{"compound": "PbRe2O8", "space_group": "P31m", "method": "ML-HSE06 hybrid DFT", "predicted VBM–CBM gap [eV]": 4.91}
{"compound": "orthorhombic BaMg2Si2O7", "space_group": "Cmcm", "method": "ML-HSE06 hybrid DFT", "predicted VBM–CBM gap [eV]": 6.12}
{"compound": "orthorhombic La2Y2Si3O12", "space_group": "Cmmm", "method": "ML-HSE06 hybrid DFT", "predicted VBM–CBM gap [eV]": 5.77}
{"compound": "triclinic AuAl3S5", "space_group": "P1", "method": "ML-HSE06 hybrid DFT", "predicted VBM–CBM gap [eV]": 3.04}
{"compound": "triclinic Al2Fe2O3F5", "space_group": "P-1", "method": "ML-HSE06 hybrid DFT", "predicted VBM–CBM gap [eV]": 1.59}
{"compound": "orthorhombic Fr4Ca6H20Pt5", "space_group": "Pmm2", "method": "ML-G0W0 with spin-orbit coupling", "predicted VBM–CBM gap [eV]": 2.15}
{"compound": "hexagonal La2CuAl3", "space_group": "P63/mmc", "method": "ML-HSE06 hybrid DFT", "predicted VBM–CBM gap [eV]": 0.00}
{"compound": "rhombohedral Bi2(CN2)3", "space_group": "R-3c", "method": "ML-HSE06 hybrid DFT", "predicted VBM–CBM gap [eV]": 3.07}
{"compound": "tetragonal BeSnP2", "space_group": "I-42d", "method": "an ML model of an optimally tuned hybrid with spin-orbit coupling", "predicted VBM–CBM gap [eV]": 1.63}
{"compound": "tetragonal AsCl4F", "space_group": "I4/m", "method": "ML-HSE06 hybrid DFT", "predicted VBM–CBM gap [eV]": 3.01}
{"compound": "trigonal Ba3In3Ge2NbO14", "space_group": "P321", "method": "ML-HSE06 hybrid DFT", "predicted VBM–CBM gap [eV]": 4.41}
{"compound": "K2ReBr4Cl2", "space_group": "C2/m", "method": "ML-GW (G₀W₀@r2SCAN)", "predicted VBM–CBM gap [eV]": 3.42}
{"compound": "orthorhombic Al15GaRuO28", "space_group": "Cmmm", "method": "ML-HSE06 hybrid DFT", "predicted VBM–CBM gap [eV]": 1.94}
{"compound": "orthorhombic Y2GaZrSe5", "space_group": "Cmc21", "method": "ML-HSE06 hybrid DFT", "predicted VBM–CBM gap [eV]": 0.00}
{"compound": "monoclinic HgSn7(SCN)8Tl8", "space_group": "Cm", "method": "ML-evGW0", "predicted VBM–CBM gap [eV]": 2.03}
{"compound": "K2LiAsF6", "space_group": "Fm-3m", "method": "ML-HSE06 hybrid DFT", "predicted VBM–CBM gap [eV]": 5.94}
{"compound": "trigonal Mg3Zn6Ga8Sc2N16", "space_group": "P-3m1", "method": "ML-HSE06 hybrid DFT", "predicted VBM–CBM gap [eV]": 1.68}
{"compound": "triclinic Rh4O7", "space_group": "P-1", "method": "ML-HSE06 hybrid DFT", "predicted VBM–CBM gap [eV]": 0.18}
{"compound": "monoclinic Rb16W7O29", "space_group": "Pm", "method": "ML-HSE06 hybrid DFT", "predicted VBM–CBM gap [eV]": 3.88}
{"compound": "monoclinic B6H11N3", "space_group": "C2/c", "method": "ML-HSE06 hybrid DFT", "predicted VBM–CBM gap [eV]": 6.12}
{"compound": "tetragonal LiAgF5", "space_group": "I-4", "method": "ML-HSE06 hybrid DFT", "predicted VBM–CBM gap [eV]": 2.26}
{"compound": "rhombohedral GaYS3", "space_group": "R-3", "method": "ML-DD-RSH-CAM with spin-orbit coupling", "predicted VBM–CBM gap [eV]": 2.88}
{"compound": "FrBiCdCl6", "space_group": "P312", "method": "ML-HSE06 hybrid DFT", "predicted VBM–CBM gap [eV]": 4.87}
{"compound": "AgBe2BS4", "space_group": "P-42m", "method": "ML-HSE06 hybrid DFT", "predicted VBM–CBM gap [eV]": 3.10}
{"compound": "orthorhombic KNaTiF6", "space_group": "Pna21", "method": "ML-HSE06 hybrid DFT", "predicted VBM–CBM gap [eV]": 7.27}
{"compound": "trigonal Sr2NdN2Cl", "space_group": "P-3m1", "method": "ML-HSE06 hybrid DFT", "remark": "4f levels left out", "predicted VBM–CBM gap [eV]": 1.97}
{"compound": "monoclinic Mg7ZnY16Te16Se16", "space_group": "C2", "method": "ML-HSEsol", "predicted VBM–CBM gap [eV]": 1.89}
{"compound": "tetragonal AgPt2F11", "space_group": "I4/mcm", "method": "ML-HSE06 hybrid DFT", "predicted VBM–CBM gap [eV]": 0.22}
{"compound": "orthorhombic Cs2La3Y2In3Cl20", "space_group": "Pnma", "method": "ML-HSE06 hybrid DFT", "predicted VBM–CBM gap [eV]": 4.07}
{"compound": "tetragonal AgAl3P2Te2", "space_group": "P-4m2", "method": "ML-DD-RSH-CAM with spin-orbit coupling", "predicted VBM–CBM gap [eV]": 1.43}
{"compound": "orthorhombic Ce2SiO4Se", "space_group": "Pbcm", "method": "ML-HSE06 hybrid DFT", "predicted VBM–CBM gap [eV]": 3.49}
{"compound": "triclinic C8H14N4O", "space_group": "P-1", "method": "ML-G0W0 with spin-orbit coupling", "predicted VBM–CBM gap [eV]": 6.41}